Estimates, from a fitted model

compound | ML-estimated band gap energy [eV]
O7Sb2WZn: 3.28
CsInHgSe3: 2.17
ZnFe9AsS15: 0.67
In0.02Al0.98N: 5.78
Cd0.17Hg0.83Se: 0.54
Ag0.92Cu0.08Cl: 3.02
Rb6In2Si9Ni2O26: 4.74
Cu0.6Ni0.4RhO2: 1.38